Compound & Space group & Case & Theory & Work function φ [eV] \\
\hline
YRhIrGa2 & I-4m2 & (110) surface & ML-r2SCAN meta-GGA & 3.9 \\